amorphous Ta46Ni31Si23
functional: ML-r2SCAN meta-GGA
remark: a learned potential made the glass; the modulus is about 15% above a fully relaxed glass's
Young's modulus of elasticity: 181 GPa

amorphous HfO2-La2O3-ZrO2 (17.6 mol% La2O3 and 8.2 mol% ZrO2, balance HfO2)
functional: ML-r2SCAN+rVV10
remark: a learned potential made the glass
Young's modulus of elasticity: 120 GPa

amorphous ZrO2-SrO (41 mol% SrO, balance ZrO2)
functional: ML-r2SCAN+rVV10
remark: a learned potential made the glass
Young's modulus of elasticity: 90 GPa

amorphous S55Ga33Se12
functional: ML-r2SCAN+rVV10
remark: a learned potential made the glass
Young's modulus of elasticity: 31.3 GPa

amorphous Zn43Sn35Ga22 oxide
functional: ML-r2SCAN+rVV10
remark: a learned potential made the glass
Young's modulus of elasticity: 114 GPa

amorphous Te72Se22Ge6
functional: ML-r2SCAN+rVV10
remark: a learned potential made the glass
Young's modulus of elasticity: 18.0 GPa

amorphous SiO2-GeO2-P2O5 (33.1 mol% GeO2 and 14.3 mol% P2O5, balance SiO2)
functional: ML-r2SCAN+rVV10
remark: a learned potential made the glass
Young's modulus of elasticity: 58 GPa

amorphous Al0.53B0.26Si0.11Mg0.1O1.23N0.18
functional: ML-r2SCAN+rVV10
remark: a learned potential made the glass
Young's modulus of elasticity: 120 GPa

amorphous Si60Ni20Zn13La7 oxide
functional: ML-r2SCAN+rVV10
remark: a learned potential made the glass
Young's modulus of elasticity: 71 GPa

amorphous Ta78Y22 oxynitride with 50% N
functional: ML-r2SCAN+rVV10
remark: a learned potential made the glass
Young's modulus of elasticity: 134 GPa

amorphous P2O5-La2O3 (44 mol% La2O3, balance P2O5)
functional: ML-r2SCAN+rVV10
remark: a learned potential made the glass
Young's modulus of elasticity: 60 GPa

amorphous Hf77Lu23 oxynitride with 16% N
functional: ML-r2SCAN+rVV10
remark: a learned potential made the glass
Young's modulus of elasticity: 147 GPa